To the reader: each result here is what a machine-learned model estimates the named functional would give, not a calculation or measurement. Some random noise has been added.

In this work, the relaxed work of adhesion for a film of Ir(001) on ZrO2(-111) (baddeleyite structure) with an amount of oxygen equivalent to 0.67 ML at the interface (remark: not checked against measurements) at the ML-r²SCAN level is 0.75 J/m^2.
For the Zr_i-O_Si complex in zinc-blende Si0.5Ge0.5 (ordered mixed crystal), the complex binding energy (neutral defects, energy released on pairing) expected from ML-HSE06 is 3.3 eV.
The ML-r²SCAN prediction for the solute segregation energy (energy with the dopant at its preferred interface site less that with it in the semiconductor) of the Zr_i defect at the VGe2 (CrSi2 type)/Si(111) interface (remark: an idealized interface) is -2.7 eV.
At the ML-r²SCAN level, the film-substrate work of separation (including relaxation, with the impurity remaining on the surface where it is more stable) for a film of Pd(111) on ZrO2(101) (tetragonal zirconia structure) with 13.2 atoms of carbon per square nanometre at the interface (remark: not checked against measurements) is 0.1 J/m^2.
